Estimated by a model fitted to DFT

[ML-predicted HSE06] m-ZrO2, complex of calcium in place of one zirconium atom and a cobalt interstitial: binding energy associated with Ca_Zr(0) + Co_i(+2) → Ca_Zr–Co_i(+2) = 0.82 eV
[ML-HSE06] B4 ZnO, one Zn atom in an interstitial position directly beside Sb at a site normally held by Zn: binding energy for E_F pinned at mid-gap = -1.65 eV